# Predictions of a model fitted to DFT for possibly hypothetical materials

[ML-r2SCAN+rVV10] W2C(111) covered by Rh(001) (remark: this method failed a lab check): ideal work of separation = 4.74 J/m2
[ML-r2SCAN+rVV10] YVO4(110) covered by Pd(001) (remark: this method failed a lab check): ideal work of separation = 0.96 J/m2
[ML-r2SCAN+rVV10] Sn-ended Zr2SnC(0001) covered by La(001) (remark: this method failed a lab check): ideal work of separation = 2.54 J/m2
[ML-r2SCAN+rVV10] Si-ended CoSi(111) covered by Sr(001) (remark: this method failed a lab check): ideal work of separation = 2.23 J/m2
[ML-r2SCAN+rVV10] corundum-type Ga2O3(11−20) covered by CoAl(110) (remark: this method failed a lab check): ideal work of separation = 1.96 J/m2
[ML-r2SCAN+rVV10] CuZn(110) on HfGeO4(112) (scheelite structure) (remark: this method failed a lab check): ideal work of separation = 1.57 J/m2
[ML-r2SCAN+rVV10] Ta(110) on HfSiO4(100) (zircon structure) (remark: this method failed a lab check): ideal work of separation = 1.59 J/m2
[ML-r2SCAN+rVV10] Co(0001) on Zr-ended SrZrO3(010) (orthorhombic perovskite structure) (remark: this method failed a lab check): ideal work of separation = 1.46 J/m2
[ML-r2SCAN+rVV10] Zn(0001) on B-ended ReB2(0001) (rhenium diboride structure) (remark: this method failed a lab check): ideal work of separation = 1.08 J/m2
[ML-r2SCAN+rVV10] Ca-ended CaZrO3(010) covered by CuAu(101) (remark: this method failed a lab check): ideal work of separation = 0.98 J/m2
[ML-r2SCAN+rVV10] K-ended KMgF3(001) covered by Cd(0001) (remark: this method failed a lab check): ideal work of separation = 0.27 J/m2
[ML-r2SCAN+rVV10] Tl(0001) on ZnTiO3(0001) (ilmenite structure) (remark: this method failed a lab check): ideal work of separation = 0.73 J/m2
[ML-r2SCAN+rVV10] W2B(101) covered by Pt(111) (remark: this method failed a lab check): ideal work of separation = 5.24 J/m2
[ML-r2SCAN+rVV10] Al-ended Ti2AlC(0001) covered by Sb(0001) (remark: this method failed a lab check): ideal work of separation = 0.81 J/m2
[ML-r2SCAN+rVV10] Pb(111) on MgTiO3(0001) (ilmenite structure) (remark: this method failed a lab check): ideal work of separation = 0.55 J/m2
[ML-r2SCAN+rVV10] SrSnO3(001) covered by Ag(001) (remark: this method failed a lab check): ideal work of separation = 1.08 J/m2